W3MnCo4B4 (Pm); ML-r2SCAN; L* (CIELAB colour): 79.8